Surrogate-model predictions

InP, Mg–N complex (Mg_In–N_i) / surrogate HSE06 (remark: shallow levels aren't counted) / transition level above valence band (0/-1): 1.01 eV